Machine-learning estimates for materials that may not exist (not simulated directly).

amorphous Ga26Si21Se53 was studied in ML-r2SCAN+rVV10 (remark: a learned potential made the glass), where its modulus of elasticity in tension equals 36.1 GPa.
amorphous Sc35Ge27Al22Si16 oxide was studied in ML-r2SCAN+rVV10 (remark: a learned potential made the glass), where its modulus of elasticity in tension equals 101 GPa.
Within ML-r2SCAN+rVV10, Al71Si14O4H11 glass (at.%, mass density 2.290 g cm⁻³) (remark: a learned potential made the glass) is found to have a modulus of elasticity in tension of 97 GPa.
Zr73Nb5H22 glass (at.%, mass density 1.723 g cm⁻³) was studied in ML-r2SCAN+rVV10 (remark: a learned potential made the glass), where its modulus of elasticity in tension equals 69 GPa.
Within ML-r2SCAN+rVV10, Sn4Sb33Te63 glass (at.%) (remark: a learned potential made the glass) is found to have a modulus of elasticity in tension of 21.8 GPa.
Within ML-r2SCAN+rVV10, B2O3–Al2O3–P2O5–SiO2 glass (26.3 mol% B2O3, 24.6 mol% Al2O3, 24.6 mol% P2O5, 24.6 mol% SiO2) (remark: a learned potential made the glass) is found to have a modulus of elasticity in tension of 55 GPa.
Within ML-r2SCAN+rVV10, Zr40Mo8B52 glass (at.%, mass density 2.475 g cm⁻³) (remark: a learned potential made the glass) is found to have a modulus of elasticity in tension of 210 GPa.
HfO2–Nb2O5–Ta2O5 glass (72.6 mol% HfO2, 14.6 mol% Nb2O5, 12.7 mol% Ta2O5) was studied in ML-r2SCAN+rVV10 (remark: a learned potential made the glass), where its modulus of elasticity in tension equals 118 GPa.
Within ML-r2SCAN+rVV10, amorphous Ge10Ag7Te83 (remark: a learned potential made the glass) is found to have a modulus of elasticity in tension of 23.1 GPa.
Fe81Ta11Ni8 glass (at.%) was studied in ML-r2SCAN meta-GGA (remark: a learned potential made the glass; the modulus is about 15% above a fully relaxed glass's), where its modulus of elasticity in tension equals 148 GPa.
GeO2–B2O3 glass (80.2 mol% GeO2, 19.8 mol% B2O3) was studied in ML-r2SCAN+rVV10 (remark: a learned potential made the glass), where its modulus of elasticity in tension equals 38.6 GPa.
Within ML-r2SCAN+rVV10, As13Te4S83 glass (at.%) (remark: a learned potential made the glass) is found to have a modulus of elasticity in tension of 11.1 GPa.
Within ML-r2SCAN+rVV10, ZnO–TeO2–SnO2 glass (57 mol% ZnO, 33 mol% TeO2, 10 mol% SnO2) (remark: a learned potential made the glass) is found to have a modulus of elasticity in tension of 70 GPa.
La2O3–HfO2–ZrO2 glass (39.9 mol% La2O3, 57.3 mol% HfO2, 2.8 mol% ZrO2) was studied in ML-r2SCAN+rVV10 (remark: a learned potential made the glass), where its modulus of elasticity in tension equals 99 GPa.
Ni57Sc11Zr7N25 glass (at.%) was studied in ML-r2SCAN meta-GGA (remark: a learned potential made the glass; the modulus is about 15% above a fully relaxed glass's), where its modulus of elasticity in tension equals 128 GPa.
Within ML-r2SCAN+rVV10, amorphous Si66Ir34 oxynitride with 37% N (remark: a learned potential made the glass) is found to have a modulus of elasticity in tension of 124 GPa.
Within ML-r2SCAN+rVV10, TeO2–WO3 glass (73 mol% TeO2, 27 mol% WO3) (remark: a learned potential made the glass) is found to have a modulus of elasticity in tension of 47.3 GPa.
amorphous Fe42Co39B10Si9 was studied in ML-r2SCAN meta-GGA (remark: a learned potential made the glass; the modulus is about 15% above a fully relaxed glass's), where its modulus of elasticity in tension equals 165 GPa.
Within ML-r2SCAN+rVV10, B73C12H15 glass (mass density 1.824 g cm⁻³) (remark: a learned potential made the glass) is found to have a modulus of elasticity in tension of 187 GPa.
Within ML-r2SCAN+rVV10, amorphous Sb40Se32Ge28 (remark: a learned potential made the glass) is found to have a modulus of elasticity in tension of 30.8 GPa.
amorphous Zn62Ge21Ni17 oxide was studied in ML-r2SCAN+rVV10 (remark: a learned potential made the glass), where its modulus of elasticity in tension equals 87 GPa.
Within ML-r2SCAN+rVV10, Nb2O5–ZrO2–WO3 glass (29 mol% Nb2O5, 55.5 mol% ZrO2, 15.5 mol% WO3) (remark: a learned potential made the glass) is found to have a modulus of elasticity in tension of 84 GPa.
La0.66Hf0.19Al0.15O0.87N0.49 glass was studied in ML-r2SCAN+rVV10 (remark: a learned potential made the glass), where its modulus of elasticity in tension equals 87 GPa.
Within ML-r2SCAN meta-GGA, W83Sb6B11 glass (at.%) (remark: a learned potential made the glass; the modulus is about 15% above a fully relaxed glass's) is found to have a modulus of elasticity in tension of 213 GPa.